Crystal	Symmetry	Functional	Estimated band gap [eV]
tetragonal Fe$_{3}$CuGa$_{4}$	P4/mmm, #123	ML-r2SCAN+rVV10	0.0
triclinic BaTi$_{6}$O$_{12}$	P$\bar{1}$, #2	ML-GGA-PBEsol	0.0
SrMgSb2	Pnma	ML-r2SCAN+rVV10	0.0
monoclinic AlSiVO$_{6}$	Cm, #8	ML-r²SCAN	2.5
orthorhombic Ca$_{3}$RuN$_{3}$	Cmcm, #63	ML-r²SCAN	0.0
monoclinic Ra4AsBr4	C2/m, monoclinic	ML-r2SCAN+rVV10	0.0
cubic ThAl$_{3}$	Pm$\bar{3}$m, #221	ML-r²SCAN	0.0
triclinic Y$_{11}$Lu$_{5}$Nb$_{8}$O$_{46}$	P$\bar{1}$, #2	ML-r²SCAN	1.7
rhombohedral Ti$_{7}$V$_{6}$N$_{13}$	R$\bar{3}$, #148	ML-r²SCAN	0.0
La4NiRh	P21/m	ML-r²SCAN	0.0
rhombohedral Cu$_{3}$TeSe	R3, #146	ML-r2SCAN+rVV10	0.0
tetragonal Y(CO$_{3}$)$_{2}$	I$\bar{4}$2d, #122	ML-r²SCAN	0.0
monoclinic ScMgGa	Cm, #8	ML-r²SCAN	0.0
orthorhombic Ge$_{3}$MoN$_{4}$	Pmc2$_{1}$, #26	ML-r2SCAN+rVV10	0.0
hexagonal Ni$_{12}$Ti$_{2}$Ge$_{7}$	P$\bar{6}$, #174	ML-r²SCAN	0.0
La3InAg4Pt2	I4/mmm	ML-r²SCAN	0.0